Estimates for ideal, clean interfaces

crystal, method, work per unit area to separate the interface into two free surfaces [J m⁻²]
I41/amd Sn(100) on Pnma Ni2Ge(001), surrogate r²SCAN+rVV10, 3
orthorhombic thallium fluoride (100) on a tetragonal bismuth oxyselenide (112) substrate, surrogate r²SCAN+rVV10, 0.3